Machine-learning estimates for materials that may not exist (not simulated directly):

Calculations on Fe2O12Sr3W2 in #6 with ML-HSE yield an electronic polarisability of 32.1 Å³ per formula unit.

Calculations on CrNbO6Sr2 in #225 with ML-r2SCAN+U and HSE06 yield an electronic polarisability of 16.3 Å³ per formula unit.

Calculations on Sr2Sb2O7 in Fd-3m with ML-r²SCAN yield an electronic polarisability of 17.7 Å³ per formula unit.

Calculations on MgS4Sc2 in #65 with ML-r2SCAN and r2SCAN+rVV10 yield an electronic polarisability of 21.2 Å³ per formula unit.